A fitted model's guesses for materials that may not exist (not first-principles results)

Task: estimate the ML-r2SCAN+rVV10 result for BaCaMnZn₂ in P31m, #157.
Answer: elastic stiffness constant C44 10 GPa

Task: estimate the ML-r2SCAN result for YBa₄Ga in Cmmm, #65.
Answer: elastic stiffness constant C44 7 GPa

Task: estimate the ML-r2SCAN result for La2MgIn7 in P-4m2.
Answer: elastic stiffness constant C44 15 GPa

Task: estimate the ML-r2SCAN result for La₈CoRuPt₂ in P2/m, #10.
Answer: elastic stiffness constant C44 16 GPa